Re deposited on ZnO(0001̄); ML-r²SCAN with HSE06 band edges (remark: this method failed a lab check); electron injection barrier: 0.06 eV
VB₂(101̄1) [P6/mmm]/CaSnO₃(101̄4) [R3̄]; ML-r²SCAN+rVV10 with HSE06 band edges (remark: this method failed a lab check); electron injection barrier: 0.93 eV
C6H6CoN8O4 [C2/c]; ML-hybrid DFT (HSE06); high-frequency dielectric constant ε∞: 2.85
Sc₂₇Cr₂S₁₀ [Pm, #6], neutral S monovacancy, S-rich; ML-DFT (r2SCAN); E_f: 4.64 eV
Ca₇Nb₆O₂₁ [R3̄, #148], interchange of one Nb atom and one Ca atom, charge: 0; ML-DFT (r2SCAN); E_f (close antisite pair): 2.07 eV
Sr₂(Ce₂O₅)(CeO₃) [P1̄, #2]; ML-DFT (r2SCAN); shear modulus μ: 44.7 GPa
Ga₀.₅In₀.₅P/AlP heterojunction grown on In₀.₄₃Ga₀.₅₇As(001); ML-HSE06+SOC (remark: this method failed a lab check); ΔEv (In₀.₅Ga₀.₅P relative to AlP): 0.34 eV
BaSn₂S₃ [P2₁/m, #11], interstitial H; an ML model of the study of a defect (r²SCAN+rVV10, against HSE06's band edges, with one trapped carrier's self-interaction removed) (remark: further charges may be stable); ΔEf of the defect at midgap under optimal growth conditions for its formation: 1.43 eV
BeSe₂ [Pa3̄, #205]; ML-hybrid DFT (HSE06); estimated Eg: 1.75 eV
GaSb₀.₈₇₅As₀.₁₂₅/MgS heterojunction grown on In₀.₅₆₂₅Al₀.₄₃₇₅As(001); ML-HSE06+SOC (remark: this method failed a lab check); ΔEc (MgS relative to GaAs₀.₁₂₅Sb₀.₈₇₅): 0.38 eV
MgMnRuO₆ [P3̄1c, #163]; ML-r²SCAN+U; valence-band hole effective mass: 3.6 m_0
Si0.75Ge0.25/Al0.8125Ga0.1875As on GaAs(001); ML-HSE06+SOC (remark: this method failed a lab check); ΔEc (Al₀.₈₁₂₅Ga₀.₁₈₇₅As relative to Si₀.₇₅Ge₀.₂₅): 0.54 eV